Rough figures, taken from calculations and perturbed at random.

Estimated hole barrier from MgSe into PbS for a cubic MgSe (100)/cubic PbS (100) stack (approximate r²SCAN+rVV10 with HSE06 band edges): -0.79 eV.
If you need the energy barrier for migration within the (0 0 1) plane for diffusion of interstitial tungsten in trigonal La₂O₃ (P3̄m1, hexagonal, q = +6), approximate DFT-r2SCAN gives 2.26 eV.
As for Ga in W at 800 K, the strongest segregation energy with approximate DFT-r2SCAN comes out at -1.43 eV.
For a vacancy of O next to interstitial H in wurtzite ZnO (P63mc) (remark: the atom fills the vacancy), the binding energy (neutral pair from neutral constituents, positive means attraction) expected from approximate DFT-HSE06 is about 0.37 eV.
For the binding energy ((N_O-Y_Ge)⁰ formed from N_O⁰ + Y_Ge⁰, positive means attraction) for nitrogen on the oxygen site next to yttrium on the germanium site in alpha-quartz GeO₂ (remark: N_O–Y_Ge can rearrange into a lower defect; Y_Ge can rearrange into a lower defect), the approximate DFT-HSE06 value is 0.94 eV.
The hole injection barrier obtained with approximate r²SCAN with HSE06 band edges for crystalline Pd₃Mo/a-Al₂O₃, with 2 interfacial O atoms per nm² (remark: a learned potential made the glass; doubtful) is 3.37 eV.
This section concerns a cubic RbI (100)/antiferroelectric PbZrO₃ (001) stack, whose electron barrier from PbZrO₃ into RbI in approximate r²SCAN+rVV10 with HSE06 band edges is about 1.24 eV.
The value we adopt for the approximate HSE06+SOC electron barrier from GaAs₀.₉₃₇₅Sb₀.₀₆₂₅ into AlAs of a GaAs₀.₉₃₇₅Sb₀.₀₆₂₅/AlAs heterostructure on a (110) AlAs substrate is about 0.29 eV.
With approximate DFT-HSE06, the binding energy (Fermi level at the host's own trapped hole's level, positive means attraction) for Mg on Ti's site next to a vacancy of O in rutile TiO2 (P42/mnm) (remark: sensitive to the host's soft mode; the host may rearrange around Mg_Ti–v_O(+2)) is 0.07 eV.
For silicon on the lanthanum site next to a vacancy on the lanthanum sublattice in A-type La₂O₃ (remark: the host may rearrange around Si_La–v_La(0); Si_La–v_La can rearrange into a lower defect; the host may rearrange around v_La(0)), the approximate DFT-HSE06 binding energy (neutral pair from neutral constituents, positive means attraction) is 3.79 eV.
At the approximate DFT-r2SCAN level, the E(-2/-1) - E_VBM for nitrogen on the oxygen site next to titanium on the hafnium site in monoclinic ordered Hf₀.₅Zr₀.₅O₂ (Pc, an ordered alloy) is 4.0 eV.
What does approximate DFT-r2SCAN give for the energy to move the dopant from the main interface site to the Ge site in the third atomic layer of Si₀.₇₅Ge₀.₂₅ of N in place of Ge or Si at the interface of Si on Si0.75Ge0.25(001) (1.66×10¹⁴ per cm²) (remark: another sort of site lies lower; the alloy is an ordered stand-in; a nearly equal site gives another shift)? about 0.0 eV.
When GaAs on Ge(001) with Pb incorporated on Ge sites at the interface (0.78×10¹⁴ per cm²) is treated with approximate DFT-r2SCAN, the ΔE_seg (bulk Ge → interface) is about -0.2 eV.
For In2Se3-tet on arsenene, we find the approximate r²SCAN+rVV10 with HSE06 band edges electron barrier from arsenene into In₂Se₃-tet to be -0.2 eV.
Property: bulk-to-site segregation energy; system: the Al-for-Si substitution in layer 2 of a-Co₀.₅₀Si₀.₅₀/Si interface sample 1 (site 4, NN: 2 Co + 3 Si); approximate HSE06+SOC value: -1.31 eV.
If you need the binding energy (neutral pair from neutral constituents, positive means attraction) for nitrogen on the arsenic site next to a vacancy on the arsenic sublattice in zinc-blende GaAs (F4̄3m) (remark: N_As–v_As can rearrange into a lower defect; v_As can rearrange into a lower defect), approximate DFT-HSE06 gives about -0.1 eV.
